ML estimates for materials that may not exist

Formula & Functional & Remark & Static k value \\
\hline
Ta–La–Si–Hf–O glass (15.9 at.% Ta, 7 at.% La, 6.4 at.% Si, 2.5 at.% Hf and 68.2 at.% O) & ML-r2SCAN & a learned potential made the glass & 16 \\